Estimated by a model fitted to DFT

FeB (001) deposited on SrAg5 (11-21) by ML-predicted r2SCAN+rVV10 => interfacial work of separation 2.08 J/m2